{"formula": "Pt2RuTe6", "sg": "Pnma", "xc": "ML-DFT (r2SCAN)", "Young's modulus E [GPa]": 97}